ML estimates for possibly hypothetical materials (not first-principles results).

ML-r2SCANh run on monoclinic CdTa6O16 in Cm, monoclinic finished: electronic part of the relative permittivity (ε_el) = 4.8
ML-hybrid DFT (HSE06) run on monoclinic Ca5SnSe6 in C2/m, monoclinic finished: electronic part of the relative permittivity (ε_el) = 5.9
ML-DFT (r2SCAN) run on tetragonal CdCu2O3 in I4_1/a, tetragonal finished: r2SCAN-calculated ε_inf = 7.2
ML-hybrid DFT (HSE06) run on rhombohedral RbCrS2 in R-3m, rhombohedral finished: electronic part of the relative permittivity (ε_el) = 5.8
ML-DFT (r2SCAN) run on GaSc2N3 in Cc finished: electronic part of the relative permittivity (ε_el) = 6.5
ML-hybrid DFT (HSE06) run on trigonal CaZnSeS in P3m1, trigonal finished: electronic part of the relative permittivity (ε_el) = 5.0
ML-r2SCANh run on HgBiGaSe4 in I-4 finished: electronic part of the relative permittivity (ε_el) = 9
ML-DFT (r2SCAN) run on Y2BiScO6 in R-3 finished: electronic part of the relative permittivity (ε_el) = 4.8
ML-DFT (r2SCAN) run on KVO2F2 in P21 finished: electronic part of the relative permittivity (ε_el) = 3.1
ML-PBEsol+U run on monoclinic Cd3Sb2O8 in P2_1/c, monoclinic finished: electronic part of the relative permittivity (ε_el) = 4.4
ML-DFT (r2SCAN) run on trigonal Mg2CdO3 in P-3m1, trigonal finished: r2SCAN-calculated ε_inf = 3.8
ML-DFT (r2SCAN) run on tetragonal Al16BiAs15 in P-4m2, tetragonal finished: r2SCAN-calculated ε_inf = 9
ML-DFT (r2SCAN) run on monoclinic InSbS3 in C2/c, monoclinic finished: r2SCAN-calculated ε_inf = 7.9
ML-r2SCANh run on trigonal Cd2Ge3P4N2 in P3, trigonal finished: electronic part of the relative permittivity (ε_el) = 9
ML-DFT (r2SCAN) run on rhombohedral Ba2BiIrO6 in R-3, rhombohedral finished: r2SCAN-calculated ε_inf = 12
ML-DFT (r2SCAN) run on tetragonal PbSi2O6 in P4_2/mnm, tetragonal finished: r2SCAN-calculated ε_inf = 4.5